Estimates, from a fitted model

For each compound: ML-estimated thermionic work function [eV]; ML-estimated Debye characteristic temperature [kelvin]
AgTe2 | 5.00 167
Nd2MgS4 | 4.52 288
Nd0.1Sr0.9B6 | 2.90 788
ZnCoSeF (space group P4/nmm) | 4.92 254
Se2N | 4.82 159
CrSe2 | 5.17 252
C10BrOF4 | 5.37 214
SmRe3PdHg | 3.80 227
CrAl4 | 4.32 539
Lu2W | 3.38 203
ZrMnS4 | 4.86 279
Ti0.99Ir0.01 | 4.24 399
NaB6 | 3.63 889
La0.95Mg0.05B6.09 | 2.87 760
Au0.17Ag0.83 | 4.42 217
W0.05Ta0.95C0.91 | 4.13 574
Ni4Sb4.2Sn7.8 | 4.58 249
CuPdO2 | 5.74 340
Ta1.9Mo0.1C0.92 (space group P-3m1) | 4.06 413
Mg0.15Ni0.85Te2 | 4.86 241
TlYCuSe3 (space group Cmcm) | 4.31 185
BaMnSeF | 3.52 256
Au0.9Sn0.1 | 4.95 138
La0.3Ca0.7B6 | 2.60 885
TlBi0.16Sb0.84Te2 | 4.76 162
Mn2Ge3Te5 | 4.48 204
NiPdO2 | 5.28 398
TaN0.01C0.986 | 4.09 593
CrH2O4 | 5.82 302
GeSe0.9O0.1 | 5.08 217
Lu0.98Yb0.02 (space group P6_3/mmc) | 3.27 180
Ce31Ir20 | 2.58 152